Machine-learning estimates, not calculations

Calculations on the first-neighbour pair formed by interstitial H and Zr occupying one Hf site in monoclinic HfO2 (space group P21/c) with surrogate HSE06 yield a binding energy (positive if they attract) (Fermi level at mid-gap) of 0.01 eV.

Calculations on the Ag_Ga-Y_Ga complex in β-Ga2O3 (space group C2/m) with estimated HSE06 yield a binding energy (positive if they attract) (Fermi level at the host's own trapped hole's level) of 0.1 eV.

With ML-HSE06, we obtain for a complex of a vacancy on the Zr sublattice and the C_i defect at nearest-neighbour separation in monoclinic ZrO2 (remark: shallow levels aren't counted) a E_C − ε(-3/-4) of 0.7 eV.

With surrogate HSE06, we obtain for Mg on Si's site next to interstitial Cu in α-quartz SiO2 a binding energy (positive if they attract) (Fermi level at mid-gap) of 2.9 eV.

Calculations on the V_P-Ni_i pair in 3C-GaP with ML-HSE06 (remark: shallow levels aren't counted) yield a -1/-2 level, VBM-referenced of 1.93 eV.

With ML-estimated HSE06, we obtain for As on the In site paired with P at an In site in zinc-blende InP a fixed-charge binding energy (q = +1) of 0.58 eV.

Calculations on Be on Al's site next to Sb on Al's site in wurtzite AlN with surrogate HSE06 yield a neutral complex dissociation energy of 3.34 eV.

Calculations on a nearest-neighbor pair of a Te_N substitution and Ba in place of one Ga atom in wurtzite GaN with surrogate HSE06 yield a complex binding energy, Ba_Ga(+1) + Te_N(+2) → Ba_Ga–Te_N(+3) of 1.13 eV.

With estimated HSE06, we obtain for Be on Al's site next to Y on Al's site in rhombohedral LaAlO3 (remark: shallow levels aren't counted) a location of ε(+2/+1) above the valence band edge of 0.29 eV.

Calculations on a nearest-neighbor pair of interstitial Cr and substitutional C on the O sublattice in α-Al2O3 (space group R-3c) with estimated HSE06 yield a pair binding energy at total charge +4 of 0.43 eV.

Calculations on the B-on-C substitution next to the N_Si substitutional defect in 3C-SiC with ML-estimated HSE06 yield a Fermi-level-dependent binding energy at the valence band's top of 1.44 eV.

Calculations on mobile interstitial Ti in charge state +2 in diamond with surrogate r2SCAN yield a migration barrier of 1.89 eV.

Calculations on the F interstitial with the B-on-Zr substitution as its nearest neighbour in HfZrO4 (space group Pc) (an ordered alloy) with surrogate HSE06 yield a binding energy of the neutral pair of 1.55 eV.

With ML-predicted HSE06, we obtain for interstitial Cr diffusion in ZnSe (space group F-43m) (zinc-blende, charge +1) a long-range migration barrier of 0.51 eV.

With surrogate HSE06, we obtain for a carbon interstitial paired with an O_i interstitial in diamond-cubic Ge (space group Fd-3m) a binding energy of the pair in charge state +1 of 1.19 eV.

Calculations on I_Ti bound to a nearest-neighbour Ti vacancy in rock-salt TiN with surrogate r2SCAN yield an activation energy for migration of 4.19 eV.

Calculations on a nearest-neighbor pair of Sr in place of one Zn atom and a Mg atom occupying a Zn site in crystalline InGaZnO4, with Ga and Zn ordered in rows with ML-predicted HSE06 yield a binding energy for Mg_Zn(0) + Sr_Zn(+2) → Mg_Zn–Sr_Zn(+2) of 0.04 eV.

Calculations on Sn at a site normally held by B with Al on the B sublattice as its nearest neighbour in zinc-blende BAs with estimated HSE06 yield a binding energy (Fermi level at the valence band's top) of -0.13 eV.

Calculations on interstitial Br atoms in charge state +1 in AlAs (space group F-43m) (zinc-blende) with estimated r2SCAN yield a migration barrier of 1.32 eV.

With ML-predicted r2SCAN, we obtain for Fe_W with a neighbouring V_W in bcc W a hopping barrier for long-range diffusion of 1.9 eV.

Calculations on a complex of a Cr interstitial and a Li interstitial in tetragonal SrTiO3 with estimated HSE06 yield a binding energy with pair and constituents neutral of 0.1 eV.

With surrogate HSE06, we obtain for the first-neighbour pair formed by substitutional Re on the Mg site and the Ti_Mg substitutional defect in MgO (space group Fm-3m) (remark: shallow levels aren't counted) a depth of the +5/+4 level below the CBM of 5.13 eV.

With surrogate HSE06, we obtain for a complex of Hf on the Ga site and an As vacancy in zinc-blende GaAs a neutral-state association energy of 1.59 eV.

With ML-HSE06, we obtain for interstitial C next to interstitial Fe in diamond cubic Si (remark: shallow levels aren't counted) a thermodynamic charge transition level (0/-1) from the valence band of 1.04 eV.

With ML-r2SCAN, we obtain for Ru in interstitial configuration in charge state +3 in BeO (space group P63mc) (wurtzite) a kinetic barrier to long-range diffusion of 2.41 eV.

Calculations on a nearest-neighbor pair of tantalum on the tin site and substitutional rhenium on the tin sublattice in rutile SnO2 (space group P42/mnm) with estimated HSE06 yield a neutral-state association energy of -0.16 eV.

With ML-predicted HSE06, we obtain for Ta on Y's site next to a vacancy of O in cubic Y2O3 (space group Ia-3) (remark: shallow levels aren't counted) a ε(-1/-2) referenced to the valence band edge of 5.32 eV.

With ML-HSE06, we obtain for interstitial Sb atoms, q = -1 in fluorite CaF2 a diffusion barrier of 0.76 eV.

With estimated HSE06, we obtain for the first-neighbour pair formed by a vacancy on the S sublattice and substitutional Ga on the Zn site in zinc-blende ZnS (remark: shallow levels aren't counted) a +1/0 level relative to the VBM of 2.49 eV.

With ML-predicted r2SCAN, we obtain for mobile interstitial Au in the -1 charge state in WSe2 (space group P63/mmc) (bulk 2H) a rate-limiting migration barrier of 1.3 eV.

Calculations on Mn_i(+3) in SiGe (space group F-43m) (ordered zinc-blende) with estimated r2SCAN yield a diffusion barrier of 0.89 eV.

With ML-HSE06, we obtain for substitutional Mg on the Hf sublattice beside Ag replacing a Hf atom in zircon-type HfSiO4 a binding energy evaluated at the conduction band's bottom of -1.69 eV.